Output of a DFT surrogate for real and hypothetical materials (not simulated directly)

Zn0.4375Cd0.5625Se/In0.5Ga0.5As on Zn0.375Cd0.625Se(001)
functional: ML-HSE06+SOC
remark: this method failed a lab check
ΔE_v (first layer relative to the second layer): -0.8 eV